Properties predicted by machine learning for materials that may not exist (not simulated directly):

With ML-r2SCAN, we obtain for Zn3WMn2 [P4/mmm] an incompressibility of 120 GPa.